# Values estimated by a neural network (not first-principles results)

At the ML-DFT-r2SCAN level, rhombohedral SrCaZrO$_{4}$ (R3m) shows a hole mass parallel to the c-axis of 1.8 mₑ.
At the ML-r2SCAN+U+rVV10 level, trigonal LiSrCrCl$_{6}$ (P-31c) shows a hole mass parallel to the c-axis of 7 mₑ.
At the ML-DFT-r2SCAN level, KNaSeO4 (P3m1) shows a hole mass parallel to the c-axis of 8 mₑ.
According to ML-r2SCAN+rVV10, tetragonal BaCaTe$_{4}$ (P4/nbm) has a hole mass parallel to the c-axis of 2.7 mₑ.